Calculated results with some random noise added

Calculations on a Lu_Hf-Ti_Hf pair in baddeleyite-type hafnium oxide with approximate HSE06 hybrid DFT yield a binding energy (positive if they attract) (Lu_Hf(0) + Ti_Hf(+1) → Lu_Hf–Ti_Hf(+1)) of 0.51 eV.

With approximate HSE06 hybrid DFT, we obtain for Hf on Al's site next to interstitial N in wurtzite AlN (space group P63mc) a binding energy (positive if they attract) (Hf_Al(+1) + N_i(-3) → Hf_Al–N_i(-2)) of 2.95 eV.

With approximate HSE06 hybrid DFT, we obtain for an As_Si-B_Si pair in Si (silicon) a binding energy (positive if they attract) (Fermi level at the conduction band's bottom) of 0.21 eV.

Calculations on Mo migration by the interstitial mechanism in Al2O3 (space group R-3c) (corundum, charge +2, unpaired electrons: 2) with approximate HSE06 hybrid DFT (remark: 1 of the search's elastic bands or relaxations gave no result, which could hide a lower path) yield a migration barrier (along [0 0 1]) of 3.25 eV.